Compound	Space group	Functional	Remark	Predicted VBM–CBM gap [eV]
P₁₆H₂₀B₆O₈Zn	P1̄	ML-HSE06 hybrid DFT	-	3.5
Bi4CdTe7	P-3m1	ML-HSEsol	-	0.6
BaTi2SnS6	Pmn21	ML-HSEsol	-	1.0
CaBi4Ti2Sn2O15	Cmc21	ML-HSE06 hybrid DFT	-	3.9
SnN₂	P2₁/c	ML-HSE06 hybrid DFT	-	1.6
PrGeO	R3̄m	ML-HSE06 hybrid DFT	4f levels left out	1.0
Cu₄CdMnSn₂S₈	C2	ML-HSE06 hybrid DFT	-	1.4
La₂O₃	Cm	ML-HSE06 hybrid DFT	-	4.9
BaRh2	Fd-3m	ML-HSE06 hybrid DFT	-	0.0
Ba₂CuTeO₆	I4/m	ML-GW (G₀W₀@r2SCAN)	-	2.4
K₂NaSrCaY₃Mn₄O₁₆	P1	ML-HSE06 hybrid DFT	-	1.8
C₁₁H₁₃ClN₂O₂	P2₁	ML-HSE06 hybrid DFT	-	4.3
C16H16NO2Ru	P-1	ML-DD-r2SCANH with spin-orbit coupling	-	4.2
CsInBiSb₃	P4₂mc	ML-HSE06 hybrid DFT	-	0.6
MgZn2H6	P21/c	ML-HSE06 hybrid DFT	-	4.4
C₈H₉N₃O₂S₂	P1̄	ML-HSE06 hybrid DFT	-	3.4